Learned estimates of DFT results for possibly hypothetical materials (not simulated directly):

Calculations on 1L PdS2 contacted by Os(0001) with ML-r2SCAN+rVV10 with HSE06 band edges (remark: this method failed a lab check) yield an n-SBH of 0.80 eV.
Calculations on CaTh2GeNb2O12 (C2/c, #15) with ML-DFT-r2SCAN yield a shear modulus G of 51 GPa.
With ML-BEEF-vdW, on RPBE's structures, we obtain for Ta3Nb2C6 (0001) (P312, #149) a H adsorption energy (BEEF-vdW) of -0.40 eV.
With ML-r2SCAN+rVV10, we obtain for a P6_3/mmc PtSb(10-10)/P2_1/m ZrS3(001) junction (remark: this method failed a lab check) a work per unit area to separate the interface into two free surfaces of 0.29 J/m^2.